Predictions of a model fitted to DFT for materials that may not exist (not first-principles results):

Calculations on Pm-3m HfRu(110) on P-421m AgYTe2(001) with ML-r2SCAN+rVV10 with HSE06 band edges (remark: this method failed a lab check) yield an electron barrier of 0.41 eV.
Calculations on the Cd(0001) [P6$_3$/mmc]/Te(10$\bar{1}$0) [P3$_1$21] interface with ML-r2SCAN+rVV10 with HSE06 band edges (remark: this method failed a lab check) yield an electron barrier of 0.17 eV.
With ML-r2SCAN+rVV10 with HSE06 band edges, we obtain for the Ag(110) [Fm$\bar{3}$m]/K$_3$Sb(0001) [P6$_3$/mmc] interface (remark: this method failed a lab check) an electron barrier of -0.09 eV.
Calculations on P6/mmm TiB2(10-12) on F-43m GaSb(110) with ML-r2SCAN+rVV10 with HSE06 band edges (remark: this method failed a lab check) yield an electron barrier of 0.46 eV.
Calculations on the RuO$_2$(100) [P4$_2$/mnm]/Sb$_2$Te$_2$Se(0001) [R$\bar{3}$m] interface with ML-r2SCAN+rVV10 with HSE06 band edges (remark: this method failed a lab check) yield an electron barrier of 0.26 eV.
Calculations on the MoC(10$\bar{1}$0) [P$\bar{6}$m2]/Sm$_2$O$_2$Se(01$\bar{1}$1) [P$\bar{3}$m1] interface with ML-r2SCAN+rVV10 with HSE06 band edges (remark: this method failed a lab check; 4f levels left out) yield an electron barrier of 1.46 eV.
With ML-r2SCAN+rVV10 with HSE06 band edges, we obtain for the Mo(100) [Im$\bar{3}$m]/InSe(0001) [R3m] interface, fit 2 (remark: this method failed a lab check) an electron barrier of 0.71 eV.
Calculations on I4/mmm NbGa3(112) on P63/m LaBr3(10-11) with ML-r2SCAN+rVV10 with HSE06 band edges (remark: this method failed a lab check) yield an electron barrier of 1.46 eV.